Estimates, from a fitted model

For each compound: ML-estimated band-gap energy [eV]; ML-estimated maximum zone-centre phonon frequency [cm⁻¹]; ML-estimated modulus of rigidity [GPa]
InAs$_{0.27}$P$_{0.73}$ | 1.12 321 33
KGd0.4Dy0.6S2 | 3.70 276 29
Eu1 Sb1 Se1 Zn1 | 0.91 192 21
CdBi$_{0.01}$Sb$_{0.99}$ | 0.47 161 20
B$_{3}$Sr$_{1.5}$Pb$_{8.5}$Br$_{3}$O$_{13}$ | 3.25 1222 18
Ba2SmIn0.96Ga0.04Te5 (Cmc21, #36) | 1.32 194 17
tetragonal Cu$_{2}$ZnSn$_{0.41}$Si$_{0.59}$Se$_{4}$ (I$\bar{4}$) | 1.48 404 28
Na$_{2}$In$_{1.8}$Ga$_{0.2}$GeS$_{6}$ | 3.17 428 12